Machine-learning estimates, not calculations

At the surrogate HSE06 level, Fe at a site normally held by Al immediately neighbouring the Zr_Al substitutional defect in wurtzite AlN (P63mc) (remark: shallow levels aren't counted) shows a E_C − ε(+1/0) of 2.99 eV.

According to estimated HSE06, one Li atom in place of a host In atom and As at a site normally held by In on neighbouring sites in cubic InP (F-43m) has an energy released by the reaction As_In(+1) + Li_In(-2) → As_In–Li_In(-1) of 0.7 eV.

At the ML-predicted HSE level, the complex formed by vanadium on a lattice site and a H interstitial in diamond (carbon) (remark: shallow levels aren't counted) shows a (1+/0) thermodynamic transition level above the valence band edge of 1.42 eV.

At the surrogate HSE06 level, Cu at an interstitial site adjacent to C substituting for F in CaF2 (Fm-3m) shows a complex binding energy for total charge -1 of 2.71 eV.

At the estimated HSE06 level, a single Si atom replacing Ga directly beside the Cr_i defect in β-Ga2O3 shows a charge-neutral pair binding energy of 0.04 eV.

At the surrogate HSE06 level, antimony on the zinc site beside beryllium substituting for gallium in InGaZnO4 (P2/m) (an ordered alloy) shows an energy released by the reaction Be_Ga(-1) + Sb_Zn(+1) → Be_Ga–Sb_Zn(0) of 0.63 eV.

According to ML-HSE06, an interstitial H atom in the first coordination shell of Bi at a site normally held by Si in 4H-SiC (P63mc) has an equilibrium binding energy at the conduction band's bottom of -0.08 eV.

According to ML-predicted HSE06, a complex of S occupying one O site and Si at a site normally held by Ge at nearest-neighbour separation in alpha-quartz GeO2 (P3121) has a charge-neutral pair binding energy of -0.41 eV.

At the ML-estimated HSE06 level, a complex of the Ag-on-Si substitution and one C atom in place of a host Si atom at nearest-neighbour separation in diamond cubic Si shows a pair binding energy (Ag_Si(-1) + C_Si(0) → Ag_Si–C_Si(-1)) of 0.91 eV.

At the ML-estimated HSE06 level, the Ca_Y substitutional defect and La on the Y sublattice side by side in cubic Y2O3 (Ia-3) (remark: shallow levels aren't counted) shows a thermodynamic charge transition level (+1/0) from the valence band of 0.54 eV.

According to estimated HSE06, a complex of substitutional Lu on the Ti sublattice and a C atom at an interstitial site in rutile (TiO2) has a binding energy (positive if they attract) (Lu_Ti(-1) + C_i(+2) → Lu_Ti–C_i(+1)) of 0.32 eV.

According to ML-predicted HSE06, titanium on the hafnium site paired with a copper atom at an interstitial site in monoclinic HfO2 (P21/c) has a complex binding energy, Ti_Hf(-2) + Cu_i(-1) → Ti_Hf–Cu_i(-3) of -0.08 eV.

According to ML-predicted HSE06, a H interstitial beside Sn on the Ti site in tetragonal SrTiO3 has a binding energy associated with Sn_Ti(0) + H_i(+1) → Sn_Ti–H_i(+1) of -0.12 eV.

According to estimated HSE06, substitutional Ti on the Al sublattice beside Be substituting for Al in α-Al2O3 (R-3c) has a binding energy (positive if they attract) (between neutral defects) of 3.66 eV.

According to ML-estimated HSE06, interstitial Cl next to the Ti_Si substitutional defect in hafnon, HfSiO4 has a defect-pair binding energy for Ti_Si(0) + Cl_i(0) → Ti_Si–Cl_i(0) of 0.76 eV.

According to estimated HSE06, a P_N substitution paired with yttrium in place of one gallium atom in hexagonal GaN has a stabilization energy of the pair in P_N(+1) + Y_Ga(0) + 3 h⁺ → P_N–Y_Ga(+4) of 0.2 eV.